monolayer WSSe (S side down) on PdTe2 by ML-r2SCAN+rVV10 with HSE06 band edges (remark: this method failed a lab check) => electron barrier 0.77 eV
LaPd₃ in contact with InP (100) by ML-r2SCAN with HSE06 band edges (remark: this method failed a lab check) => electron barrier 0.22 eV
junction between Y₀.₅Bi₀.₅ScO₃ and PbSn₀.₇₅Ti₀.₂₅O₃, coherently strained to (001)-oriented LSAT by an ML model of a dielectric-dependent hybrid with spin–orbit coupling (remark: this method failed a lab check) => hole barrier from the first layer into the second 0.38 eV
cubic Cr (Im-3m), dilute Si impurity by ML-DFT (r2SCAN) => heat of solution from its element -0.51 eV
CuPd (110)/Sr-ended SrSnO₃ (010) (orthorhombic perovskite structure) by ML-r2SCAN+rVV10 with HSE06 band edges => electron barrier 0.91 eV
amorphous Co64Fe25B11 by ML-DFT (r2SCAN) (remark: a learned potential made the glass) => formation energy 0.05 eV/atom
monolayer PdSe2 on Fe(110) by ML-r2SCAN+rVV10 => unrelaxed work of separation 3.82 J/m²
tetragonal Ir₂HgZnAu₄ (P4₂/m) by ML-hybrid DFT (HSE06) => energy of formation 0.03 eV/atom
monoclinic Ca₂CeThAs₄ (P2/m) by ML-r2SCAN+rVV10 => hole mass 0.92 m_e
melt-quenched amorphous Te₉₅Si₅ by ML-r2SCAN+rVV10 (remark: a learned potential made the glass) => formation energy 0.12 eV/atom
melt-quenched amorphous Nb₂O₅-ZrO₂ (molar ratio 35.1:64.9) by ML-r2SCAN+rVV10 (remark: a learned potential made the glass) => Young's modulus 101 GPa
Tm5Ni2Mg4 (Pbam) by ML-DFT (r2SCAN) (remark: 4f levels left out) => estimated band gap 0.00 eV
crystalline Pd₃MgN₄ on Al₂O₃, with 7 interfacial O atoms per nm² by ML-DFT (r2SCAN) (remark: a learned potential made the glass) => unrelaxed work of separation 2.51 J/m²
trigonal CuScS₂ (P3m1), Mg dopant on a Cu site by ML-hybrid DFT (HSE06) (remark: further charges may be stable) => transition level above valence band (+1/0) 1.87 eV
cubic CaLaAsTe (F-43m), missing As atom by ML-DD-RSH-CAM (remark: further charges may be stable) => transition level above valence band (+1/0) 1.20 eV
perovskite HoGaO₃, (100)-oriented surface by ML-DFT (r2SCAN) => surface energy 1.52 J/m2